ML-HSE06 hybrid DFT gives FrTlBr2 in R-3m a predicted min. direct gap (incl. SOC) of 3.89 eV.
ML-r2SCAN meta-GGA gives K3Mg2PaO6 in C2/m a predicted min. direct gap (incl. SOC) of 3.73 eV.
ML-r2SCAN+rVV10 predicts that RbHgBr3 in C2/c has a predicted min. direct gap (incl. SOC) of 1.88 eV.
ML-HSE06 hybrid DFT predicts that CuHgB2Se4 in I-4 has a predicted min. direct gap (incl. SOC) of 1.70 eV.
ML-HSE06 hybrid DFT gives ZrSnMoPbO6 in R-3 a predicted min. direct gap (incl. SOC) of 2.18 eV.
ML-r2SCAN meta-GGA predicts that Na3LiPt2S6 in C2/m has a predicted min. direct gap (incl. SOC) of 1.70 eV.
ML-HSE06 hybrid DFT gives K3AcNp2S6 in C2/m a predicted min. direct gap (incl. SOC) of 1.73 eV.
ML-r2SCAN meta-GGA predicts that Ge2As2S7 in Pna21 has a predicted min. direct gap (incl. SOC) of 2.56 eV.